Learned estimates of DFT results for materials that may not exist (not calculations).

ML-r2SCAN + spin-orbit coupling run on monoclinic B8I2O10 in C2/c finished: CB spin splitting = 0 meV
ML-r2SCAN + spin-orbit coupling run on monoclinic B2CuKS6Zr in C2/c finished: CB spin splitting = 0 meV
ML-r2SCAN + spin-orbit coupling run on CaZn2BiP in P3m1 finished: CB spin splitting = 9 meV
ML-r2SCAN + spin-orbit coupling run on orthorhombic C4H16F6N2Sn in Pnnm finished: CB spin splitting = 0 meV